Predictions of a model fitted to DFT for possibly hypothetical materials (not simulated directly)

## amorphous SiO2/HfO2 gate stack with 75% Ti–25% Cs oxide dipole layer
ML-r2SCAN results
remark: a learned potential made the glass; this method failed a lab check; the HfO2 is largely crystalline
threshold voltage shift ΔVth: -0.651 V

## KNdW2O8 (potassium neodymium double tungstate) (space group No. 15)
ML-HSE06 results
ε∞: 3.78

## glassy Si0.54Al0.46O0.88N0.59
ML-HSE06 results
remark: a learned potential made the glass
predicted energy gap including band tails: 4.37 eV

## Eu2I6La4Si4Te3 (space group No. 12)
ML-r2SCAN+rVV10 results
E_f: -1.39 eV atom⁻¹

## LaFeCr3Au (space group R-3m)
ML-r2SCAN results
plasma frequency ωp: 2.03 eV

## CuF7FeRa (space group No. 5)
ML-r2SCAN+U results
me*: 27.2 m₀

## CdCu2OSnTe3 (space group No. 8)
ML-r2SCAN+rVV10 results
remark: without LO-TO splitting
highest phonon wavenumber at q = 0 (without LO–TO splitting): 443 1/cm

## IrPt4Rh7 (space group No. 164)
ML-PBEsol results
E_f: -0.02 eV atom⁻¹